| Crystal | Space group | Theory | Plasma energy ħω_p (r2SCAN) [eV] |
|---|---|---|---|
| tetragonal Mg₂HfIr₂Ag | P4/mmm, no. 123 | ML-r²SCAN | 4.9 |